Estimates, from a fitted model

# ML-estimated C44 [GPa]; ML-estimated bulk modulus [GPa]; ML-estimated thermal conductivity [W/(m K)]; ML-estimated hardness [GPa]; ML-estimated Youngs modulus [gigapascals]
Nb0.9Pb0.1 46, 160, 10.5, 4.17, 133
F 1.7, 4.0, 2.33, 0.52, 8.9
K0.05Tl0.95PF6 (Pa-3) 5.3, 15, 0.85, 1.07, 16.9
InSc$_2$F$_9$ 18, 60, 5.2, 2.80, 95
Sn$_7$Rh$_3$ 54, 120, 10.6, 4.78, 146
CPb (F-43m) 62, 100, 39.5, 5.5, 134
V$_{0.91}$Cr$_{0.09}$ (Im-3m) 35, 170, 24.3, 3.37, 122
HfCu 64, 120, 29.3, 3.55, 134
ZrTe$_{0.2}$S$_{1.8}$ 14, 38, 3.58, 2.13, 59
MgLiF$_3$ 56, 90, 6.8, 2.86, 125
YS$_{0.95}$O$_{0.05}$F 48, 90, 3.52, 4.92, 117
Rb3N 1.6, 10, 1.26, 0.59, 8.9
Ru0.45Ir0.55O2 110, 290, 57, 16.6, 264
Se$_{0.9}$S$_{0.1}$ 15, 15, 1.08, 0.66, 25.1
As$_3$Au 26, 65, 2.72, 3.29, 77
Tb$_{0.59}$Lu$_{0.41}$VO$_4$ 48, 130, 6.6, 6.9, 139
Ga$_{0.97}$In$_{0.03}$As 58, 72, 19.7, 6.5, 109
Zn$_{0.25}$Mg$_{0.75}$S 23, 64, 6.1, 2.00, 62
Cr$_{17}$Ge$_{31}$ 68, 110, 5.6, 4.64, 177
Lu0.92Gd0.08 30, 48, 10.1, 1.02, 71
Re$_{0.19}$Rh$_{0.81}$ 170, 290, 80, 2.72, 414
SrRbF$_3$ 16, 43, 2.37, 0.87, 55
NbMnTi$_2$ 46, 140, 19.1, 4.40, 123
Ni$_{0.3}$Au$_{0.7}$ 60, 170, 92, 2.18, 116
PdTiAl 41, 140, 17.3, 6.2, 148
PtCs$_3$Cl$_7$ 6.6, 12, 0.57, 0.84, 16.0
PtAu4 44, 190, 176, 1.35, 99
IrZn 120, 220, 89, 3.20, 225
Ta0.97Zr0.03 79, 200, 43.5, 1.58, 179
YbZnO3 63, 160, 4.98, 8.6, 159
Ca$_2$NBr 36, 63, 3.72, 3.74, 101
MgClF 24, 50, 5.9, 1.84, 73